Throughout this document, values are a machine-learned model's estimates of what the named functional would produce, not calculations or measurements. Some random noise has been added.

The pair binding energy (neutral charge states, negative if unbound) for the C-on-Ge substitution adjacent to an interstitial Pt atom in GeO2 (P42/mnm), according to surrogate HSE06, is 3.89 eV.
When the As-on-O substitution with one Nb atom in place of a host Si atom as its nearest neighbour in HfSiO4 (I41/amd) (remark: all defects neutral) is treated with surrogate HSE06, the pairwise binding energy is about 4.0 eV.
For a single S interstitial paired with an interstitial Cu atom at nearest-neighbour distance in HfSiO4 (I41/amd), the pairing energy (isolated neutral defects minus neutral pair, positive if bound) expected from surrogate HSE06 is 4.0 eV.
When the first-neighbour pair formed by vanadium occupying one Ge site and an interstitial Pd atom in SiGe (remark: all defects neutral) is treated with surrogate HSE06, the defect-pair binding energy is 1.4 eV.
